Ge3Lu2O6 [#139] by ML-r2SCAN meta-GGA -> electronic polarisability 22.6 Å³ per formula unit
BiMg2TaO6 [#146] by ML-HSE06 hybrid DFT -> electronic polarisability 15.2 Å³ per formula unit